{"formula": "Ni alloyed with Ta (T = 400 K)", "xc": "ML-r2SCAN meta-GGA", "free energy of grain boundary segregation [eV]": -0.52}
{"formula": "amorphous Ge19Se71Te10", "xc": "an ML model of a learned potential", "mass density [g/cm^3]": 4.18}
{"formula": "Pt", "sg": "Fm-3m", "case": "dilute P solute", "xc": "ML-r2SCAN meta-GGA", "E_sol relative to the pure solute element [eV]": 0.37}
{"formula": "hexagonal Tb(0001) grown on tetragonal TmOI(001)", "xc": "ML-r2SCAN+rVV10", "remark": "this method failed a lab check", "work of separation per unit area [J m-2]": 0.48}
{"formula": "a-SiO2/a-HfO2 interface with PaO_x interlayer", "xc": "ML-r2SCAN meta-GGA", "remark": "a learned potential made the glass; this method failed a lab check; the HfO2 is largely crystalline", "threshold voltage shift ΔVth [V]": -0.213}
{"formula": "Cs2Sc6ZnPdAu2", "sg": "P-3m1", "xc": "ML-r2SCAN meta-GGA", "modulus of elasticity in shear [GPa]": 14.0}
{"formula": "tetragonal Ga1 Ni7", "sg": "#123", "xc": "ML-r2SCAN meta-GGA", "estimated band-gap energy [eV]": 0.00}
{"formula": "crystalline Ni3Ru/a-SiO2", "xc": "ML-r2SCAN meta-GGA", "remark": "a learned potential made the glass; this method failed a lab check", "effective work function of the metal on the dielectric [eV]": 4.66}
{"formula": "tetragonal PbClF(001)/hexagonal CaP(10-10) interface", "xc": "ML-r2SCAN+rVV10 with HSE06 band edges", "VBM of PbClF relative to CaP [eV]": -3.43}
{"formula": "monoclinic Ag4 As2 F26 Pd1 Pu2", "sg": "#15", "xc": "ML-r2SCAN meta-GGA", "modulus of elasticity in shear [GPa]": 10.0}
{"formula": "bilayer ThNI", "xc": "ML-r2SCAN+rVV10", "remark": "this method failed a lab check", "separation energy per unit area [J m-2]": 0.277}
{"formula": "Si(110)/Hf2Au interface, with N segregated at the interface", "xc": "ML-r2SCAN with HSE06 band edges", "remark": "this method failed a lab check", "φBn [eV]": 0.37}